Machine-learning estimates for materials that may not exist

Within ML-r²SCAN with HSE06 band edges, interstitial H in In6TeO12 [R-3] (remark: further charges may be stable) is found to have a (+/0) donor level below the conduction band of 0.00 eV.

Ga substituting for Al (GaAl) in monoclinic Al2Ca3As4 [C2/c] was studied in ML-r²SCAN with HSE06 band edges (remark: further charges may be stable), where its (+/0) donor level below the conduction band equals 1.95 eV.

Br substituting for Te (BrTe) in triclinic SnSc2Mg4Li4TeS10 [P-1] was studied in ML-HSE06 (remark: further charges may be stable), where its (+/0) donor level below the conduction band equals 0.09 eV.

Te substituting for Bi (TeBi) in tetragonal Bi4Ni4Hf3 [I-42m] was studied in ML-HSE06 (remark: further charges may be stable), where its (+/0) donor level below the conduction band equals 0.01 eV.

H vacancy in LiCa2C3H [P4/mbm] was studied in ML-HSE06 (remark: further charges may be stable), where its (+/0) donor level below the conduction band equals 1.38 eV.

Br on S's site in Ag2CdSnSeS3 [Cm] was studied in ML-HSE06 (remark: further charges may be stable), where its (+/0) donor level below the conduction band equals 0.00 eV.

Nb substituting for Ti (NbTi) in tetragonal TiSr2O4 [I4/mmm] was studied in ML-HSE06 (remark: further charges may be stable), where its (+/0) donor level below the conduction band equals 0.02 eV.

Ti on Sn's site in Ag2BeSnSe4 [I-4] was studied in ML-r²SCAN+rVV10 with HSE06 band edges (remark: further charges may be stable), where its (+/0) donor level below the conduction band equals 1.57 eV.

Al substituting for Si (AlSi) in orthorhombic GaSiAs [Imm2] was studied in ML-HSE06 (remark: further charges may be stable), where its (+/0) donor level below the conduction band equals 1.59 eV.

Interstitial S in Cd4TeS3 [P-43m] was studied in ML-HSE06 (remark: further charges may be stable), where its (+/0) donor level below the conduction band equals 1.29 eV.

Sr on Ag's site in AgIn5Se8 [P-42m] was studied in ML-HSE06 (remark: further charges may be stable), where its (+/0) donor level below the conduction band equals 0.01 eV.

Within ML-r²SCAN with HSE06 band edges, a Na interstitial (Na_i) in orthorhombic AlNa2KO3 [Pmmn] (remark: further charges may be stable) is found to have a (+/0) donor level below the conduction band of 0.00 eV.

Interstitial H in YWN3 [C2/c] was studied in ML-r²SCAN with HSE06 band edges (remark: further charges may be stable), where its (+/0) donor level below the conduction band equals 0.69 eV.

N substituting for O (NO) in spinel Co2ZnO4 was studied in ML-HSE06 (remark: further charges may be stable), where its (+/0) donor level below the conduction band equals 2.92 eV.

Within ML-r²SCAN with HSE06 band edges, Br substituting for F (BrF) in orthorhombic SiPtF8 [Pban] (remark: further charges may be stable) is found to have a (+/0) donor level below the conduction band of 3.56 eV.

Within ML-r²SCAN+rVV10 with HSE06 band edges, Cl substituting for Se (ClSe) in monoclinic ZrSe3 [P21/m] (remark: further charges may be stable) is found to have a (+/0) donor level below the conduction band of 0.03 eV.

Within ML-HSE06, S on N's site in MgZrN2 [I41/amd] (remark: further charges may be stable) is found to have a (+/0) donor level below the conduction band of 0.00 eV.

N substituting for Se (NSe) in monoclinic InRbSeS [Cc] was studied in ML-r²SCAN+rVV10 with HSE06 band edges (remark: further charges may be stable), where its (+/0) donor level below the conduction band equals 2.29 eV.

Sc substituting for Hf (ScHf) in trigonal Hf2SiN4 [P-3m1] was studied in ML-r²SCAN with HSE06 band edges (remark: further charges may be stable), where its (+/0) donor level below the conduction band equals 2.68 eV.

Pt substituting for Te (PtTe) in monoclinic Mg3TeSe2 [Cc] was studied in ML-r²SCAN+rVV10 with HSE06 band edges (remark: further charges may be stable), where its (+/0) donor level below the conduction band equals 2.68 eV.

Cr substituting for Al (CrAl) in cubic Al8SbAs7 [F-43m] was studied in ML-r²SCAN with HSE06 band edges (remark: further charges may be stable), where its (+/0) donor level below the conduction band equals 1.35 eV.

Se on As's site in Ag3AsS4 [Pmn21] was studied in ML-r²SCAN with HSE06 band edges (remark: further charges may be stable), where its (+/0) donor level below the conduction band equals 0.67 eV.

Within ML-r²SCAN with HSE06 band edges, Mn substituting for Nb (MnNb) in monoclinic Nb2Ca4O9 [P21/c] (remark: further charges may be stable) is found to have a (+/0) donor level below the conduction band of 4.09 eV.

Within ML-DD-RSH-CAM, As on Ge's site in GeS2 [P21/c] (remark: further charges may be stable) is found to have a (+/0) donor level below the conduction band of 2.07 eV.

An O interstitial (O_i) in rhombohedral WY6O12 [R-3] was studied in ML-r²SCAN with HSE06 band edges (remark: further charges may be stable), where its (+/0) donor level below the conduction band equals 3.49 eV.

A H interstitial defect (H_i) in monoclinic In2BaO4 [P21/c] was studied in ML-r²SCAN with HSE06 band edges (remark: further charges may be stable), where its (+/0) donor level below the conduction band equals 0.00 eV.

A P interstitial (P_i) in trigonal Mg2BaP2 [P-3m1] was studied in ML-HSE06 (remark: further charges may be stable), where its (+/0) donor level below the conduction band equals 0.78 eV.

Within ML-DD-RSH-CAM, Br substituting for O (BrO) in cubic YBa2SbO6 [Fm-3m] (remark: further charges may be stable) is found to have a (+/0) donor level below the conduction band of 1.67 eV.

Within ML-r²SCAN+rVV10 with HSE06 band edges, Br on Se's site in CaSe [Fm-3m] (remark: further charges may be stable) is found to have a (+/0) donor level below the conduction band of 0.03 eV.

Br substituting for O (BrO) in orthorhombic Y2TeO6 [P212121] was studied in ML-HSE06 (remark: further charges may be stable), where its (+/0) donor level below the conduction band equals 1.46 eV.

Within ML-HSE06, a H interstitial defect (H_i) in triclinic CsSSiN [P-1] (remark: further charges may be stable) is found to have a (+/0) donor level below the conduction band of 1.81 eV.

As on Rb's site in RbCdAs [Pbcm] was studied in ML-r²SCAN+rVV10 with HSE06 band edges (remark: further charges may be stable), where its (+/0) donor level below the conduction band equals 0.47 eV.